Machine-learning estimates, not calculations

Task: estimate the ML-HSE06 result for the complex formed by interstitial beryllium and interstitial vanadium in diamond cubic silicon (Fd-3m, #227) (remark: shallow levels aren't counted).
Answer: transition level above valence band (+1/0) 1.01 eV

Q: What does ML-HSE06 give for the complex formed by beryllium replacing hafnium and interstitial nitrogen (Be<sub>Hf</sub>–N<sub>i</sub>) in monoclinic hafnium oxide (remark: shallow levels aren't counted)?
A: The transition level above valence band (0/-1) is 2.88 eV.

Q: What does ML-estimated HSE06 give for the complex formed by lutetium replacing calcium and a fluorine self-interstitial (Lu<sub>Ca</sub>–F<sub>i</sub>) in fluorite calcium fluoride (remark: shallow levels aren't counted)?
A: The transition level above valence band (0/-1) is 9.17 eV.

Task: estimate the ML-estimated HSE06 result for Be on Ga's site next to interstitial F in β-Ga2O3 (C2/m) (remark: shallow levels aren't counted).
Answer: transition level above valence band (0/-1) 1.57 eV

Q: What does ML-predicted HSE06 give for Re on Si's site next to interstitial Na in alpha-quartz SiO2 (P3221) (remark: shallow levels aren't counted)?
A: The transition level above valence band (+1/0) is 4.88 eV.

Q: What does ML-predicted HSE06 give for the complex formed by copper replacing indium and strontium replacing indium (Cu<sub>In</sub>–Sr<sub>In</sub>) in cubic indium oxide (remark: shallow levels aren't counted)?
A: The transition level above valence band (-1/-2) is 1.83 eV.

Task: estimate the ML-HSE06 result for Nb on C's site next to S on C's site in C (Fd-3m) (remark: shallow levels aren't counted).
Answer: transition level above valence band (+2/+1) 1.37 eV

Task: estimate the ML-predicted HSE06 result for Hf on La's site next to Nb on La's site in hexagonal La2O3 (P-3m1) (remark: shallow levels aren't counted).
Answer: transition level above valence band (-1/-2) 4.99 eV

Q: What does estimated HSE06 give for Ba on Si's site next to N on O's site in Si2N2O (Cmc21) (remark: shallow levels aren't counted)?
A: The transition level above valence band (+1/0) is 1.29 eV.

Task: estimate the surrogate HSE06 result for the complex formed by magnesium replacing boron and antimony replacing boron (Mg<sub>B</sub>–Sb<sub>B</sub>) in hexagonal boron nitride (remark: shallow levels aren't counted).
Answer: transition level above valence band (+1/0) 3.15 eV

Q: What does surrogate HSE06 give for the complex formed by titanium replacing gallium and a gallium vacancy (Ti<sub>Ga</sub>–V<sub>Ga</sub>) in 3C-gallium phosphide (remark: shallow levels aren't counted)?
A: The transition level above valence band (0/-1) is 0.48 eV.

Task: estimate the ML-predicted HSE06 result for the complex formed by phosphorus replacing sulfur and a sulfur vacancy (P<sub>S</sub>–V<sub>S</sub>) in 2H-tungsten disulfide (P6<sub>3</sub>/mmc, #194) (remark: shallow levels aren't counted).
Answer: transition level above valence band (-1/-2) 1.25 eV

Task: estimate the surrogate HSE06 result for the complex formed by gallium replacing selenium and interstitial chromium (Ga<sub>Se</sub>–Cr<sub>i</sub>) in 2H-tungsten diselenide (remark: shallow levels aren't counted).
Answer: transition level above valence band (0/-1) 1.33 eV

Task: estimate the surrogate HSE06 result for the complex formed by cobalt replacing carbon and scandium replacing carbon (Co<sub>C</sub>–Sc<sub>C</sub>) in 4H-silicon carbide (remark: shallow levels aren't counted).
Answer: transition level above valence band (0/-1) 2.14 eV

Q: What does ML-predicted HSE06 give for the complex formed by tin replacing gallium and interstitial fluorine (Sn<sub>Ga</sub>–F<sub>i</sub>) in alpha-gallium nitride (remark: shallow levels aren't counted)?
A: The transition level above valence band (+2/0) is 0.12 eV.

Q: What does ML-predicted HSE06 give for I on N's site next to Zn on Si's site in β-Si3N4 (P63/m) (remark: shallow levels aren't counted)?
A: The transition level above valence band (+2/+1) is 0.36 eV.